Machine-learning estimates, not calculations

{"formula": "orthorhombic Si2N2O", "case": "nearest-neighbour configuration of the Ga_Si substitutional defect and substitutional Te on the O site", "xc": "surrogate HSE06", "energy released by the reaction Ga_Si(0) + Te_O(+1) → Ga_Si–Te_O(+1) [eV]": 2.34}
{"formula": "alpha-Al2O3", "sg": "R-3c", "case": "carbon atom at an interstitial site paired with an extra, interstitial chlorine atom", "xc": "surrogate HSE06", "binding energy when E_F lies at the conduction band's bottom [eV]": 0.4}